# Neural-network predictions (not first-principles results)

| Compound | Symmetry | Case | Functional | Remark | Ionisation energy [eV] |
|---|---|---|---|---|---|
| Cu2Ga2O5 (copper gallium oxide) | P-1 | (212) surface plane | ML-DFT-r2SCAN | - | 5.8 |
| CaLi2GeSe4 (114) | I-42m | - | ML-DFT-r2SCAN | - | 5.8 |
| Cu8SiBr6 (101) | P422 | - | ML-DFT-r2SCAN | - | 5.1 |
| Tb(SO3)Cl (100) | Cmc2_1 | - | ML-DFT-r2SCAN | 4f levels left out | 7.8 |
| Li2CdSiO4 (001) | P2_1/m | - | ML-DFT-r2SCAN | - | 6.2 |
| Pa3BrO8 (001) | C2/m | - | ML-r²SCAN+rVV10 | - | 6.7 |
| YSbS4 | I41/acd | (100) surface | ML-DFT-r2SCAN | - | 6.3 |
| Ca2Ag2SiO5 (010) | P-1 | - | ML-DFT-r2SCAN | - | 5.2 |